# Neural-network predictions for real and hypothetical materials

* hafnium tin oxide HfSnO₄ (Cmm2): ML-r2SCAN high-frequency dielectric constant 4.17
* Te₂S (P1): ML-r2SCAN and r2SCAN+rVV10 high-frequency dielectric constant 16.1
* NaAsTeO6 (P-31c): ML-r2SCAN and HSE06 high-frequency dielectric constant 3.05
* lithium indium oxide LiInO₂ (I4₁/amd): ML-r2SCAN ion-clamped dielectric constant (r²SCAN) 3.90
* Y2MnF8 (C2/m): ML-r2SCAN+U and HSE06 high-frequency dielectric constant 2.31
* C16H15ClN2O6 (P-1): ML-HSE06 high-frequency dielectric constant 2.92
* Mg₂SeTe (P3m1): ML-r2SCAN high-frequency dielectric constant 4.68
* calcium titanium iridium oxide CaTiIrO₆ (P312): ML-HSE06 high-frequency dielectric constant 5.58
* magnesium fluoride MgF₂ (I4₁/amd): ML-HSE06 high-frequency dielectric constant 1.86
* Ca5Zr3Ti10Pb2O35 (R3m): ML-HSE06 high-frequency dielectric constant 4.66
* Mg4In7BiSe16 (P-3): ML-r2SCAN ion-clamped dielectric constant (r²SCAN) 7.10
* Y₆NiSi₂S₁₄ (P3): ML-r2SCAN+U and HSE06 high-frequency dielectric constant 6.31